# Estimates from a network trained on simulations for materials that may not exist (not first-principles results)

rhombohedral NaSmTe$_2$ (R$\bar{3}$m), Sm-on-Na antisite defect / ML-HSE06 hybrid DFT (remark: further charges may be stable; 4f levels left out) / (+1/0) thermodynamic transition level above the valence band edge: 1.76 eV
orthorhombic GeO$_2$ (Pbcn), O-site F / ML-HSE06 hybrid DFT (remark: further charges may be stable) / (+1/0) thermodynamic transition level above the valence band edge: 3.99 eV
monoclinic AgVO$_3$ (Cm), interstitial H atom / ML-DD-RSH-CAM (remark: further charges may be stable) / (+1/0) thermodynamic transition level above the valence band edge: 1.28 eV
trigonal Cd$_2$SeS (P3m1), Cd-site In / ML-HSE06 hybrid DFT (remark: further charges may be stable) / (+1/0) thermodynamic transition level above the valence band edge: 1.71 eV
BaTaF7 (No. 205), O at the F position / ML-r2SCAN with HSE06 band edges (remark: further charges may be stable) / (+1/0) thermodynamic transition level above the valence band edge: 1.90 eV
monoclinic PdSnS$_4$ (C2/m), Sn-site Sb / ML-r2SCAN+rVV10 with HSE06 band edges (remark: further charges may be stable) / (+1/0) thermodynamic transition level above the valence band edge: 1.02 eV
BaGeO3 (P63cm), O vacancy / ML-DD-RSH-CAM (remark: further charges may be stable) / (+1/0) thermodynamic transition level above the valence band edge: 4.14 eV
trigonal SrCa$_2$GeS$_4$ (P3m1), Sr-on-S antisite defect / ML-r2SCAN+rVV10 with HSE06 band edges (remark: further charges may be stable) / (+1/0) thermodynamic transition level above the valence band edge: 1.51 eV
ZnInAlO4 (Cmcm), Br on O's site / ML-DD-RSH-CAM (remark: further charges may be stable) / (+1/0) thermodynamic transition level above the valence band edge: 4.76 eV
double perovskite Sr$_2$InTaO$_6$, O-site F / ML-r2SCAN with HSE06 band edges (remark: further charges may be stable) / (+1/0) thermodynamic transition level above the valence band edge: 4.90 eV
orthorhombic K$_3$NaAu$_4$F$_{16}$ (Pna2$_1$), F monovacancy / ML-HSE06 hybrid DFT (remark: further charges may be stable) / (+1/0) thermodynamic transition level above the valence band edge: 1.83 eV
trigonal GaAsO$_4$ (P3$_1$21), Ga-site P / ML-r2SCAN with HSE06 band edges (remark: further charges may be stable) / (+1/0) thermodynamic transition level above the valence band edge: 3.85 eV
orthorhombic BaThO$_3$ (P2$_1$2$_1$2$_1$), O interstitial / ML-r2SCAN with HSE06 band edges (remark: further charges may be stable) / (+1/0) thermodynamic transition level above the valence band edge: 0.70 eV
rhombohedral Al$_2$O$_3$ (R$\bar{3}$c), Al-site Co / ML-PBE0 (remark: further charges may be stable) / (+1/0) thermodynamic transition level above the valence band edge: 1.26 eV
BaLi2MgV2O8 (P-3), Ba on Li's site / ML-HSE06 hybrid DFT (remark: further charges may be stable) / (+1/0) thermodynamic transition level above the valence band edge: 4.23 eV
trigonal CoBeO$_2$ (P3$_1$21), O monovacancy / ML-r2SCAN with HSE06 band edges (remark: further charges may be stable) / (+1/0) thermodynamic transition level above the valence band edge: 1.75 eV